Please note that all values here are machine-learned estimates of the indicated method's results, not actual calculations or measurements. Some random noise has been added.

Turning to the interface between TiAl(101) and HfO2(001) (tetragonal zirconia structure) containing N at an areal density of 5.2 nm^-2 (remark: this method failed a lab check: a work of adhesion's change between two substrates), the ML-predicted r2SCAN+rVV10 work of separation (relaxed, with the impurity staying on whichever surface gives the lower energy) amounts to 2.09 J/m2.
The short answer is that the ML-predicted r2SCAN relaxed work of separation (impurity left on the energetically preferred surface) for the Sb(0001)/B-ended HfB2(0001) (aluminium diboride structure) interface with H at 1.86 monolayer coverage (remark: not checked against measurements) is 0.09 J/m2.
The short answer is that the ML-predicted HSE06 defect-defect binding energy for SiGe, ordered as zinc blende (the real alloy is random) with one Ru atom in place of a host Ge atom sitting right next to the Si vacancy (remark: all defects neutral) is about 1.9 eV.
Q: What is the ML-predicted r2SCAN dopant segregation energy (positive if the dopant prefers the semiconductor interior to every interface site) for interstitial Ta at an interface site in the Ti (hcp)/Ge(001) stack (remark: an idealized interface)? A: -3.6 eV.
Result for TiN(001) in contact with Hf-ended orthorhombic perovskite-type SrHfO3(101) across an interface containing 4.5 atoms/nm² of O (remark: this method failed a lab check: a work of adhesion's change between two substrates), ML-predicted r2SCAN+rVV10 level, relaxed work of separation (cost per unit area of detaching the film, with the impurity on the more favourable face): about 1.3 J/m2.
The ML-predicted r2SCAN number for the relaxed work of separation of a layer of Cr(110) on a substrate of TaC(110) (rock salt structure) with 1.3e15 O atoms per square centimetre sandwiched between them (remark: not checked against measurements) is about 2.0 J/m2.
The short answer is that the ML-predicted r2SCAN+rVV10 work of adhesion (energy per area to part the interface into relaxed surfaces, leaving the impurity where the energy is lower) for the Mo(110)-on-NaCl(110) (rock salt structure) interface carrying B at 1/4 monolayer coverage (remark: this method failed a lab check: a work of adhesion's change between two substrates) is about 0.4 J/m2.
With ML-predicted HSE06, the binding energy for Hf at an interstitial site as a nearest neighbour of Ni occupying one Ge site in germanium (remark: all defects neutral) is 2.45 eV.
With ML-predicted r2SCAN+rVV10, the film-substrate work of separation (including relaxation, with the impurity remaining on the surface where it is more stable) for the Pt(111)/PbF2(111) (fluorite structure) junction incorporating 5.0e14 atoms/cm² of Mg (remark: this method failed a lab check: a work of adhesion's change between two substrates) is 2.2 J/m².
Q: What is the ML-predicted HSE06 neutral-pair binding energy (positive when the pair is more stable than its separate neutral parts) for Sc2O3 (Ia-3) containing Bi substituting for O and interstitial Zn as nearest neighbours? A: 2.65 eV.
For the pair binding strength (energy by which the neutral pair lies below its separate neutral constituents) for interstitial Zr and Ta at an interstitial site on neighbouring sites in silicon, the ML-predicted HSE06 value is about 1.0 eV.
The ML-predicted HSE06 data give the pair binding energy for the Ni-on-Ge substitution and the F_i defect in adjacent positions in the SiGe, ordered as zinc blende (the real alloy is random) lattice (remark: all defects neutral) as 0.7 eV.
